Estimates, from a fitted model

Columns: ML-estimated lattice parameter [Å]; ML-estimated highest optical mode frequency [cm⁻¹]; ML-estimated thermal conductivity [W/(cm K)]; ML-estimated melting point [K]
SiPAu [P6$_{3}$mc] is 3.765 569 0.075 1181
NaTeO$_{3}$ [Pm$\bar{3}$m] is 4.891 742 0.029 1165
Cs$_{2}$As$_{4}$Pb$_{3}$O$_{14}$ [P4/n] is 8.19 906 0.011 1043
Sb(IO3)3 [P63] is 9.07 838 0.017 757
Li$_{2}$CuPb [F$\bar{4}$3m] is 6.42 367 0.57 933
Nb0.08Ta0.92Se2 [P63/mmc] is 3.394 286 0.049 1626
Gd$_{3}$CN [Pm$\bar{3}$m] is 4.360 424 0.064 2009
Ta$_{3}$VSe$_{6}$ [P6$_{3}$22] is 5.822 299 0.021 1700
hexagonal LaGeO3F [No. 190] is 7.71 856 0.026 1704
Na3.9Li0.1SnSe4 [P-421c] is 8.98 291 0.0079 940
CdSb$_{2}$Tb [P4/nmm] is 4.436 158 0.17 1311
Na$_{2}$GaLiC$_{6}$N$_{6}$ [Fm$\bar{3}$m] is 10.23 2091 0.023 485
C$_{4}$H$_{6}$IN$_{2}$ClF$_{6}$ [Pa$\bar{3}$] is 10.06 3008 0.012 328
BiC3MnO3 [I41/amd] is 7.16 1749 0.028 1006
Na$_{2}$Al$_{2}$Sc$_{2}$O$_{7}$ [P$\bar{3}$1c] is 5.472 801 0.033 1704
GdCdSn$_{5}$ [P4/mmm] is 4.698 164 0.16 854
Ba$_{6}$Ca$_{4}$Ge$_{6}$Cl$_{2}$O$_{21}$ [P6$_{3}$/m] is 9.21 843 0.017 1837
Ba3ZnRhO6 [R-3c] is 9.83 618 0.015 1633
BiLiOSe [P4/nmm] is 3.959 500 0.011 1098
neodymium aluminum garnet (Nd$_{3}$Al$_{5}$O$_{12}$) is 11.94 859 0.09 2163
Sr2Nb2O6F [Fd-3m] is 8.50 762 0.018 1757
DyTi4Al [P6/mmm] is 6.82 323 0.070 1598
ZnBiAg2 [Fm-3m] is 6.64 132 0.28 724
CeMgPO [P4/nmm] is 4.080 467 0.034 2088